Predictions of a model fitted to DFT for possibly hypothetical materials (not simulated directly)

compound & symmetry & case & method & result \\
\hline
Ac4Po2TeN & #194 & - & ML-r2SCAN & ρ·λ 40.7 ×10⁻¹⁶ Ω m² \\
Al5Ag3Sr & #63 & - & ML-r2SCAN & absorptive part of the interband relative permittivity at 1.5 eV 29.2 \\
K2P2S6 & #71 & at 300 K & ML-r2SCAN+rVV10 & wavenumber below which vibrational modes carry 50% of the heat current 44.0 cm-1 \\
Sn2P2O7 (tin(II) pyrophosphate) & #2 & (001) facet, from the bulk band edges & ML-r2SCAN & conduction band minimum below the vacuum level 2.54 eV \\